Machine-learning estimates, not calculations

ML-predicted r2SCAN+rVV10 run on I4/mcm CuAl2(101) on P42/mnm TiO2(100) (remark: this method failed a lab check: work of separation) finished: work of separation = 1.28 J/m²
ML-predicted r2SCAN+rVV10 run on CuPd(110) on YAlO3(100) (orthorhombic perovskite structure) (remark: this method failed a lab check: a work of adhesion's change between two substrates) finished: work of separation = 1.33 J/m²
ML-predicted r2SCAN+rVV10 run on hexagonal Pt2B(0001)/monoclinic TaAs2(10-1) interface finished: work of separation = 2.29 J/m²
ML-predicted r2SCAN+rVV10 run on tetragonal Ti5Te4(100)/hexagonal BaAg5(0001) interface finished: work of separation = 0.72 J/m²
ML-predicted r2SCAN+rVV10 run on cubic YB6(110)/orthorhombic GdScO3(001) interface (remark: this method failed a lab check: work of separation) finished: work of separation = 2.46 J/m²
ML-predicted r2SCAN+rVV10 run on P-3m1 SnSe2(0001) on Pmn21 Cu3PSe4(010) finished: work of separation = 0.26 J/m²
ML-predicted r2SCAN+rVV10 run on rhombohedral CuRhO2(01-12)/cubic SiC2N4(100) interface finished: work of separation = 1.05 J/m²
ML-predicted r2SCAN+rVV10 run on cubic Al(100)/cubic Ag(111) interface finished: work of separation = 2.08 J/m²
ML-predicted r2SCAN+rVV10 run on I41md TaAs(101) on Fm-3m CsF(100) (remark: this method failed a lab check: work of separation) finished: work of separation = 0.23 J/m²
ML-predicted r2SCAN+rVV10 run on orthorhombic HfTe5(010)/hexagonal NbAu2(10-10) interface finished: work of separation = 1.93 J/m²
ML-predicted r2SCAN+rVV10 run on R-3m Ti8C5(01-12) on I4/mmm Sr2TiO4(001) (remark: this method failed a lab check: work of separation) finished: work of separation = 1.3 J/m²
ML-predicted r2SCAN+rVV10 run on cubic Al(100)/tetragonal Zr9S2(001) interface finished: work of separation = 3.56 J/m²
ML-predicted r2SCAN+rVV10 run on orthorhombic Ni2Si(100)/orthorhombic BiVO4(010) interface (remark: this method failed a lab check: work of separation) finished: work of separation = 1.42 J/m²
ML-predicted r2SCAN+rVV10 run on orthorhombic LiC(011)/orthorhombic BaSiO3(001) interface finished: work of separation = 0.67 J/m²
ML-predicted r2SCAN+rVV10 run on cubic MgAg(100)/orthorhombic Ca3GeO(121) interface (remark: this method failed a lab check: work of separation) finished: work of separation = 1.36 J/m²
ML-predicted r2SCAN+rVV10 run on P63/mmc Ti2InN(0001) on P4/nmm BiOCl(001) (remark: this method failed a lab check: work of separation) finished: work of separation = 1.88 J/m²
ML-predicted r2SCAN+rVV10 run on P-4m2 CdZnTe2(112) [zincblende (110)] on P42/mnm MgF2(110) finished: work of separation = 0.53 J/m²
ML-predicted r2SCAN+rVV10 run on hexagonal TaGe2(0001)/hexagonal SrAg5(0001) interface finished: work of separation = 2.12 J/m²
ML-predicted r2SCAN+rVV10 run on P-31m Ta2N(11-2-1) on I-42d CuAlTe2(110) (remark: this method failed a lab check: work of separation) finished: work of separation = 1.99 J/m²
ML-predicted r2SCAN+rVV10 run on Fm-3m Co2MnSi(110) on P4/mcc NbTe4(100) finished: work of separation = 1.41 J/m²
ML-predicted r2SCAN+rVV10 run on cubic Au(100)/hexagonal Co(10-10) interface finished: work of separation = 3.05 J/m²
ML-predicted r2SCAN+rVV10 run on orthorhombic YFeO3(001)/orthorhombic Bi2Al4O9(010) interface finished: work of separation = 0.89 J/m²
ML-predicted r2SCAN+rVV10 run on tetragonal Ba2HfS4(001)/monoclinic HfS3(001) interface finished: work of separation = 0.32 J/m²
ML-predicted r2SCAN+rVV10 run on Pm-3m BaMoO3(100) on Fm-3m ThO2(110) (remark: this method failed a lab check: work of separation) finished: work of separation = 1.74 J/m²
ML-predicted r2SCAN+rVV10 run on Sc(0001) on ZrSiO4(100) (zircon structure) (remark: this method failed a lab check: a work of adhesion's change between two substrates) finished: work of separation = 2 J/m²
ML-predicted r2SCAN+rVV10 run on trigonal SrSb2O6(11-20)/orthorhombic Sr2Ge(100) interface finished: work of separation = 2.3 J/m²
ML-predicted r2SCAN+rVV10 run on Pm-3n Nb3Sn(110) on R-3m RbHoSe2(10-14) (remark: this method failed a lab check: work of separation) finished: work of separation = 1.4 J/m²
ML-predicted r2SCAN+rVV10 run on P63/mcm Zr5Si3(10-10) on Fd-3m YIr2(100) finished: work of separation = 4.19 J/m²
ML-predicted r2SCAN+rVV10 run on tetragonal TaAs(001)/cubic Rb2TeCl6(100) interface (remark: this method failed a lab check: work of separation) finished: work of separation = 0.5 J/m²
ML-predicted r2SCAN+rVV10 run on orthorhombic CrB4(100)/orthorhombic CoGe2(111) interface finished: work of separation = 3.75 J/m²
ML-predicted r2SCAN+rVV10 run on cubic FeRh(110)/cubic Ti2C(100) interface finished: work of separation = 3.59 J/m²
ML-predicted r2SCAN+rVV10 run on cubic Cu(110)/hexagonal LaGa2(10-11) interface finished: work of separation = 2.39 J/m²